Rough figures, taken from calculations and perturbed at random

With approximate HSE06, we obtain for C at a site normally held by O adjacent to substitutional Ca on the Zr site in monoclinic ZrO2 a fixed-charge binding energy for C_O(0) + Ca_Zr(-2) → C_O–Ca_Zr(-2) of 0.26 eV.